Estimated by a model fitted to DFT

When the Zr<sub>3</sub>AlN(001)/Ti<sub>2</sub>AlN(10-10) interface is calculated with surrogate r2SCAN+rVV10, the work of separation per unit area is 2.22 J/m^2. We ran surrogate r2SCAN+rVV10 on the Ta<sub>3</sub>Al<sub>2</sub>C(100)/HoN(100) interface (remark: this method failed a lab check: work of separation) and found that its work of separation per unit area is 2.88 J/m^2. We ran surrogate r2SCAN+rVV10 on the Ni<sub>2</sub>Si(001)/CaMgC<sub>2</sub>O<sub>6</sub>(21-34) interface (remark: this method failed a lab check: work of separation) and found that its work of separation per unit area is 0.73 J/m^2. We ran surrogate r2SCAN+rVV10 on the Na<sub>2</sub>Se(111)/Ba<sub>2</sub>SnO<sub>4</sub>(001) interface and found that its work of separation per unit area is 0.63 J/m^2. When the BaSnO<sub>3</sub>(110)/FeSe<sub>2</sub>(101) interface is calculated with surrogate r2SCAN+rVV10, the work of separation per unit area is 0.98 J/m^2. When Cd(0001) on LaAlO3(11−20) (rhombohedral perovskite structure) is calculated with surrogate r2SCAN+rVV10 (remark: this method failed a lab check: a work of adhesion's change between two substrates), the interface separation energy is 0.58 J/m^2. We ran surrogate r2SCAN+rVV10 on the Cu<sub>2</sub>CdGeSe<sub>4</sub>(103)/CsCl(110) interface and found that its work of separation per unit area is 0.31 J/m^2. We ran surrogate r2SCAN+rVV10 on the Sr<sub>3</sub>BiN(100)/Ca<sub>4</sub>As<sub>2</sub>O(001) interface and found that its work of separation per unit area is 0.93 J/m^2. When the PtSe<sub>2</sub>(0001)/cubic ZrO<sub>2</sub>(111) interface is calculated with surrogate r2SCAN+rVV10 (remark: this method failed a lab check: work of separation), the work of separation per unit area is 0.56 J/m^2. We ran surrogate r2SCAN+rVV10 on CoAl(110) on La2SiO5(100) (X1 oxyorthosilicate structure) (remark: this method failed a lab check: a work of adhesion's change between two substrates) and found that its interface separation energy is 1.05 J/m^2. When the Ti<sub>6</sub>O(10-10)/Mo<sub>3</sub>Si(100) interface is calculated with surrogate r2SCAN+rVV10, the work of separation per unit area is 4.88 J/m^2. We ran surrogate r2SCAN+rVV10 on the KErS<sub>2</sub>(10-14)/TlSbTe<sub>2</sub>(01-12) interface and found that its work of separation per unit area is 0.43 J/m^2. We ran surrogate r2SCAN+rVV10 on the K(111)/Cu<sub>2</sub>HgSiS<sub>4</sub>(010) interface (remark: this method failed a lab check: work of separation) and found that its work of separation per unit area is 0.88 J/m^2. We ran surrogate r2SCAN+rVV10 on the Ni<sub>3</sub>Se<sub>2</sub>(01-12)/Zr<sub>3</sub>Te(101) interface and found that its work of separation per unit area is 3.04 J/m^2. When the Mo(100)/CaCd<sub>2</sub>P<sub>2</sub>(10-11) interface is calculated with surrogate r2SCAN+rVV10 (remark: this method failed a lab check: work of separation), the work of separation per unit area is 2.66 J/m^2. We ran surrogate r2SCAN+rVV10 on the Hf<sub>5</sub>Si<sub>3</sub>(10-10)/SrSn(111) interface and found that its work of separation per unit area is 2.12 J/m^2. We ran surrogate r2SCAN+rVV10 on the Ag<sub>3</sub>Sn(100)/V<sub>2</sub>C(010) interface and found that its work of separation per unit area is 2.5 J/m^2. We ran surrogate r2SCAN+rVV10 on the Pt<sub>2</sub>Si(100)/bcc W(100) interface and found that its work of separation per unit area is 4.39 J/m^2. We ran surrogate r2SCAN+rVV10 on P63/mcm Ti5Si3(10-10) on P-6m2 WN(10-10) and found that its work of separation per unit area is 4.1 J/m^2. When Be(0001) on Mo-terminated cubic perovskite-type SrMoO<sub>3</sub>(001) is calculated with surrogate r2SCAN+rVV10 (remark: this method has passed no lab check, and failed one on pairs that react), the interface separation energy is 1.91 J/m^2. When the tetragonal YSi<sub>2</sub>(001)/Bi<sub>2</sub>SiO<sub>5</sub>(110) interface is calculated with surrogate r2SCAN+rVV10 (remark: this method failed a lab check: work of separation), the work of separation per unit area is 0.82 J/m^2. When the InS(010)/HgCdO<sub>2</sub>(11-1) interface is calculated with surrogate r2SCAN+rVV10, the work of separation per unit area is 0.78 J/m^2. When the Mo<sub>2</sub>N(001)/Sb(01-15) interface is calculated with surrogate r2SCAN+rVV10, the work of separation per unit area is 1.95 J/m^2. When the ZrTe<sub>3</sub>(001)/TbHg(100) interface is calculated with surrogate r2SCAN+rVV10, the work of separation per unit area is 2.2 J/m^2. When Sr(001) on rock salt-type TaC(110) is calculated with surrogate r2SCAN+rVV10 (remark: this method has passed no lab check, and failed one on pairs that react), the interface separation energy is 2.68 J/m^2. We ran surrogate r2SCAN+rVV10 on the TaO<sub>2</sub>(100)/TiN(100) interface and found that its work of separation per unit area is 1.83 J/m^2. We ran surrogate r2SCAN+rVV10 on the Ag<sub>2</sub>F(10-10)/PdAs<sub>2</sub>(110) interface and found that its work of separation per unit area is 1.2 J/m^2. When the TaSi<sub>2</sub>(0001)/YCo<sub>5</sub>(11-21) interface is calculated with surrogate r2SCAN+rVV10, the work of separation per unit area is 4.39 J/m^2. When the ZrTe<sub>5</sub>(021)/WC(10-11) interface is calculated with surrogate r2SCAN+rVV10, the work of separation per unit area is 2 J/m^2. When the Ag(110)/Zr<sub>3</sub>Te(110) interface is calculated with surrogate r2SCAN+rVV10, the work of separation per unit area is 3.11 J/m^2. When P63mc CdSe(10-10) on P63/mmc LaSeF(0001) is calculated with surrogate r2SCAN+rVV10, the work of separation per unit area is 0.82 J/m^2. When the Zr<sub>2</sub>Si(001)/Co<sub>2</sub>FeGa(100) interface is calculated with surrogate r2SCAN+rVV10, the work of separation per unit area is 4.6 J/m^2.